Surrogate-model predictions

{"formula": "film of MgCu2-type YPt2(110) on pyrochlore gadolinium stannate (110)", "xc": "ML-r2SCAN+rVV10", "remark": "this method failed a lab check: work of separation", "work of separation (WoS) [J/m²]": 2.16}
{"formula": "film of monoclinic Ti8Se3(20-1) on orthorhombic V3B4(001)", "xc": "ML-r2SCAN+rVV10", "work of separation (WoS) [J/m²]": 4.97}
{"formula": "film of tetragonal tungsten monoboride (001) on α-Co2Si(100)", "xc": "ML-r2SCAN+rVV10", "work of separation (WoS) [J/m²]": 5.12}
{"formula": "R-3m Bi(0001) on P42/mnm RuO2(101)", "xc": "ML-r2SCAN+rVV10", "work of separation (WoS) [J/m²]": 0.67}
{"formula": "film of orthorhombic Ag2BaSnSe4(001) on rhombohedral RbTmO2(10-14)", "xc": "ML-r2SCAN+rVV10", "work of separation (WoS) [J/m²]": 0.54}
{"formula": "Pt3Sn(111)/N-terminated ε-TaN-structured tantalum nitride (11−21) stack", "xc": "ML-r2SCAN+rVV10", "remark": "this method has passed no lab check, and failed one on pairs that react", "interfacial cleavage energy [J/m²]": 2.45}
{"formula": "P-3m1 BaMg2Bi2(0001) on Fm-3m GeTe(100)", "xc": "ML-r2SCAN+rVV10", "work of separation (WoS) [J/m²]": 0.68}
{"formula": "film of tetragonal MnIr(110) on 413 MAX phase AlTi4N3(0001)", "xc": "ML-r2SCAN+rVV10", "work of separation (WoS) [J/m²]": 5.27}
{"formula": "I-4 Ni3P(110) on P6/mmm HfB2(10-11)", "xc": "ML-r2SCAN+rVV10", "work of separation (WoS) [J/m²]": 3.18}
{"formula": "I41/amd ZrSiO4(110) on P-4m2 CdZnTe2(112) [zincblende (110)]", "xc": "ML-r2SCAN+rVV10", "work of separation (WoS) [J/m²]": 0.53}
{"formula": "film of cubic BaMoO3(100) on tetragonal dititanium nitride (110)", "xc": "ML-r2SCAN+rVV10", "work of separation (WoS) [J/m²]": 4.11}
{"formula": "film of orthorhombic Ru5Si3(110) on orthorhombic strontium pyrotantalate (010)", "xc": "ML-r2SCAN+rVV10", "remark": "this method failed a lab check: work of separation", "work of separation (WoS) [J/m²]": 1.36}